CaBr₂Cl₂O₇ (P3̄m1)
functional: ML-r²SCAN shifted to the HSE06 gap
refractive index at 589 nm (across c): 1.8

C₆H₁₉N₇O₄ (P1̄)
functional: ML-r2SCAN meta-GGA
gap slope with pressure: -66 meV/GPa